Formula	Space group	Case	Functional	Remark	Result
trigonal Zn6CuCa2	P-3m1	-	ML-r2SCAN	-	ΔEf -0.21 eV/atom
rhombohedral Y2KF7	R-3m	-	ML-r2SCAN	-	ΔEf -3.92 eV/atom
(1 0 0)-oriented triclinic C17H14N2O4 surface	P-1	from the bulk band edges	ML-r2SCAN	-	ionization potential 5.40 eV
(10-12)-oriented hexagonal Ga2Zn2Ge surface	P6_3/mmc	-	ML-r2SCAN	-	hydrogen adsorption energy calculated with the r²SCAN functional 0.13 eV
TaPtGe2As5	P4/nmm	-	ML-r2SCAN+rVV10	-	predicted E_gap 0.00 eV
(0 4 1)-oriented orthorhombic CoV2B5 surface	Pbam	-	ML-RPBE	-	RPBE-calculated hydrogen adsorption energy ΔE_H* -0.50 eV
triclinic Sr7PdB6O18	P-1	T/K = 300	ML-r2SCAN	-	isotope-pure lattice thermal conductivity (LTC) 1.64 W/m-K
Hf0.8Si0.11Al0.09O1.422N0.355 glass	-	-	ML-r2SCAN with HSE06's shift	a learned potential made the glass; this method failed a lab check	predicted Tauc optical gap 4.14 eV
tetragonal HgBeSi2Sb4	I-4	-	ML-HSE06	-	predicted E_gap 0.81 eV
(0 0 1)-oriented monoclinic In2ReTa4 surface	P2_1/m	-	ML-r2SCAN	-	specific surface energy 0.84 J/m²
Al0.5Ga0.5As0.1875Sb0.8125/In0.8125Al0.1875As0.125P0.875 on GaSb(001)	-	-	ML-HSE06+SOC	this method failed a lab check	hole barrier from Al0.5Ga0.5As0.1875Sb0.8125 into In0.8125Al0.1875As0.125P0.875 0.54 eV
monoclinic Ti2YNaGe2O10	C2	-	ML-r2SCAN	-	CBM effective mass 2.27 m_0
tetragonal Sc4P2SeS	I4_1/a	-	ML-r2SCAN	-	bulk modulus B0 97 GPa
Ta0.33Mg0.29Si0.28Al0.1O0.912N0.608 glass	-	-	an ML model of a learned potential	-	density (d) 5.14 g/cm³
trigonal Sc2InCuCo2Nb2Hf	P3m1	-	ML-r2SCAN	-	bulk modulus B0 133 GPa
(1 1 0)-oriented tetragonal B2FeAl surface	P4/mmm	-	ML-r2SCAN	-	workfunction 4.46 eV
PbGe0.75Ti0.25O3/NaSbO3 heterojunction, coherently strained to (001)-oriented KTaO3	-	-	an ML model of a dielectric-dependent hybrid+SOC	this method failed a lab check	hole barrier from PbTi0.25Ge0.75O3 into NaSbO3 1.50 eV
Ge13Si15As20S52 glass (at.%)	-	-	ML-HSE06	a learned potential made the glass	predicted band gap excluding tail states 2.65 eV
In0.875Ga0.125As0.875P0.125/Ga0.6875In0.3125As heterojunction, coherently strained to (001)-oriented InAs0.75P0.25	-	-	ML-HSE06+SOC	this method failed a lab check	hole barrier from In0.875Ga0.125As0.875P0.125 into In0.3125Ga0.6875As -0.22 eV
orthorhombic FeTe2 (iron ditelluride)	Pnnm	(1 0 0) facet, from the bulk band edges	ML-HSE06	-	ionization potential 5.03 eV
monoclinic Zr13Ti3	P2/c	-	ML-r2SCAN	-	shear modulus G 41.1 GPa
Ca4SiTc4Mo2O26	C2/c	-	ML-r2SCAN	without LO-TO splitting	top zone-centre optical mode 1032 cm-1
orthorhombic PbCsPO4	Pnma	-	ML-r2SCAN	-	CBM effective mass 0.96 m_0
ZrTe2 contact to single-layer MoSe2	-	-	ML-r2SCAN+rVV10	-	unrelaxed work of separation W_sep 0.27 J/m²